Learned estimates of DFT results (not first-principles results)

V₃FB₄ (space group R-3m, No. 166) by ML-DFT (r2SCAN) -> shear modulus of elasticity 135 GPa
C₉H₁₃N₃O₃ (space group Pmm2, No. 25) by ML-r²SCAN+rVV10 -> shear modulus of elasticity 6.5 GPa